{"formula": "Ba4Ca3Mg3VSn", "sg": "P-421m", "xc": "ML-DFT (r2SCAN)", "Drude plasma frequency [eV]": 1.66}
{"formula": "Mg3Nb5Fe3Ni8Sn", "sg": "R3m", "xc": "ML-DFT (r2SCAN)", "Drude plasma frequency [eV]": 1.81}
{"formula": "Mo3Co4Ag", "sg": "R-3m", "xc": "ML-DFT (r2SCAN)", "Drude plasma frequency [eV]": 2.76}
{"formula": "Ba2NbOSe3", "sg": "Immm", "xc": "ML-DFT (r2SCAN)", "Drude plasma frequency [eV]": 2.00}
{"formula": "TiAu12In3", "sg": "P4/mmm", "xc": "ML-DFT (r2SCAN)", "Drude plasma frequency [eV]": 4.49}
{"formula": "Nb2Ir3In", "sg": "P63/mmc", "xc": "ML-DFT (r2SCAN)", "Drude plasma frequency [eV]": 3.61}
{"formula": "PtMg", "sg": "Pm-3m", "xc": "ML-r²SCAN, from the Fermi surface", "direction-averaged plasma frequency [eV]": 7.33}
{"formula": "La3Cu4Sb4O2", "sg": "I4/mmm", "xc": "ML-DFT (r2SCAN)", "Drude plasma frequency [eV]": 2.80}
{"formula": "Ir2Rh3P3", "sg": "Pm", "xc": "ML-DFT (r2SCAN)", "Drude plasma frequency [eV]": 3.06}
{"formula": "HgInSe2", "sg": "P4/mmm", "xc": "ML-r²SCAN+rVV10", "Drude plasma frequency [eV]": 5.46}
{"formula": "Ca3Au8Bi", "sg": "R3m", "xc": "ML-DFT (r2SCAN)", "Drude plasma frequency [eV]": 3.10}
{"formula": "La14Co3Sr6", "sg": "Pnna", "xc": "ML-DFT (r2SCAN)", "Drude plasma frequency [eV]": 1.25}